| Crystal | Space group | System | Functional | Remark | Result |
|---|---|---|---|---|---|
| Hf$_{3}$Ti$_{2}$N$_{4}$ | Pmmn, no. 59 | - | ML-GGA-PBEsol | - | shear modulus μ 149 GPa |
| Au2In2TeSe3 | C2 | V on Te's site | ML-r²SCAN+rVV10 with HSE06 band edges | further charges may be stable | acceptor ionization energy (0/1−) 0.89 eV |
| Mo(110)/HfS$_{2}$ monolayer contact | - | - | ML-r²SCAN+rVV10 with HSE06 band edges | this method failed a lab check | n-type barrier height 0.41 eV |
| Bi$_{4}$Te$_{3}$Se$_{3}$ (11-20) | R3m, no. 160 | - | ML-RPBE | - | ΔE_H (RPBE) 0.59 eV |